formula & space group & case & theory & remark & result \\
\hline
orthorhombic Rb₂KAg₉Au₆ & #65 & - & ML-DFT-r2SCAN & - & B0 65 GPa \\
amorphous Sb46Pt29Ga25 oxide & - & - & ML-r²SCAN+rVV10 & a learned potential made the glass & per-atom formation energy -1.54 eV atom⁻¹ \\
K5Rb20Cu3Au2O15 & P3m1 & - & ML-r²SCAN+rVV10 & - & formation energy from the elements -1.18 eV atom⁻¹ \\
orthorhombic ZnInGeSb₃ & #44 & (013) surface & ML-r²SCAN+rVV10 & - & surface energy 0.63 J/m2 \\